# Predictions of a model fitted to DFT for known or invented materials

When ZnS(001) with a HfNi₂Ga overlayer is calculated with ML-DFT (r2SCAN), the interfacial energy is 0.2 J m⁻². We ran ML-r²SCAN+rVV10 on RbTaClOF₃ (space group P3m1) and found that its m_e* is 5 m_e. When BaSn2IF5 (space group Pmma) (at 300 K) is calculated with ML-DFT (r2SCAN), the phonon thermal conductivity of the isotopically pure crystal is 0.8 W/m-K. When In0.9375Ga0.0625P/In0.8125Al0.1875P on GaAs0.6875Sb0.3125(001) is calculated with ML-HSE06 with spin–orbit coupling (remark: this method failed a lab check), the VBO (In₀.₉₃₇₅Ga₀.₀₆₂₅P relative to In₀.₈₁₂₅Al₀.₁₈₇₅P) is 0.1 eV. We ran ML-r²SCAN+rVV10 on I4/mcm TlInSe2(211) on Pm-3m BaSnO3(100), fit 2 (remark: this method failed a lab check) and found that its work of separation is 0.9 J m⁻². We ran ML-DFT (r2SCAN) on Ag₂ZrF₆ (space group P4₂/mnm) and found that its hole mass is 7 m_e. When O-terminated diamond(110) with a PtTe₂ overlayer is calculated with ML-r²SCAN with HSE06 band edges (remark: this method failed a lab check), the Φ_Bn is 3.1 eV. When V₄As₃Se (space group Pm) is calculated with ML-r²SCAN+rVV10, the unscreened plasma frequency is 1.3 eV. When In₂AlAs₃ (space group Cc) is calculated with ML-r²SCAN+rVV10, the bulk modulus B_0 is 66 GPa. We ran ML-DFT (r2SCAN) on Sr₅Ag (space group P4/mmm) and found that its unscreened plasma frequency is 3.0 eV. We ran ML-DFT (r2SCAN) on the (101) surface of Lu₂Ag₂Ge (space group P4/mbm) and found that its E_surf is 1.2 J m⁻². We ran ML-r²SCAN+rVV10 on the (10-14) surface of Al₃RhS₆ (space group R-3) and found that its ionization potential is 6.1 eV. We ran ML-PBEsol with spin–orbit coupling on Hf₃Cu₄Ni₂ (space group P-62m) and found that its electron-phonon resistivity at 300 K is 41 μΩ cm. When the (01-15) surface of GeN₂ (space group R3m) is calculated with ML-r²SCAN+rVV10, the ionization potential is 5.2 eV. We ran ML-r²SCAN+rVV10 on cubic BaZrO₃(110) on top of cubic Ge(110) (remark: this method failed a lab check) and found that its work of separation is 1.3 J m⁻². We ran ML-r²SCAN with hybrid band edges on the a-Pr₀.₉Sc₀.₁O₁.₅/1L WSe₂ interface (remark: a learned potential made the glass; this method failed a lab check; 4f levels left out) and found that its electron tunneling barrier is 2.9 eV. We ran ML-DFT (r2SCAN) on a neutral titanium monovacancy in Sr₂TiO₄ (space group P2₁/c) (Ti-rich chemical potentials) and found that its formation energy is 13.1 eV. We ran ML-r²SCAN with HSE06 band edges on interstitial Zn in Ba3SrGe2 (space group Pbcm) (in the growth that favours it most) (remark: further charges may be stable) and found that its formation energy ΔE_f with the Fermi level at the center of the bandgap is 0.9 eV. When CaAlZn₇Pd₇F₃₃ (space group P-1) is calculated with ML-rev-vdW-DF2, the formation energy from the elements is -2.1 eV per atom. When Na₂Ni₅O₆ (space group R-3m) is calculated with ML-r²SCAN+U+rVV10, the predicted energy gap is 3.2 eV. We ran ML-DFT (r2SCAN) on Nd₂GaCo₂Ir (space group Pc) and found that its unscreened plasma frequency is 1.6 eV. We ran ML-hybrid DFT (HSE06) on MnNO₄ (space group Pnma) and found that its ε_∞ is 3.5. When the TaN(001) (rock salt type)–Pt(111) interface is calculated with ML-r²SCAN+rVV10 (remark: this method failed a lab check), the work of separation is 4.2 J m⁻². We ran ML-DFT (r2SCAN) on non-crystalline SiN:H (78 at.% Si, 11 at.% N and 11 at.% H, ρ = 2.341 g/cm³) (remark: a learned potential made the glass) and found that its ε_s is 16.